Rough figures, taken from calculations and perturbed at random

4H-SiC in P63mc, As_Si-V_C pair by approximate HSE06 => binding energy of the pair in charge state 0 2.33 eV
monoclinic HfO2, Ta_Hf-Zr_Hf complex by approximate HSE06 => defect-pair binding energy for Ta_Hf(-1) + Zr_Hf(0) → Ta_Hf–Zr_Hf(-1) 0 eV
diamond cubic Si in Fd-3m, Bi replacing a Si atom next to an extra, interstitial Si atom by approximate HSE06 => complex binding energy for total charge +1 -0.16 eV
wurtzite GaN, Be_Ga-F_N complex by approximate HSE06 => binding energy (positive if they attract) (Fermi level at the valence band's top) 1.44 eV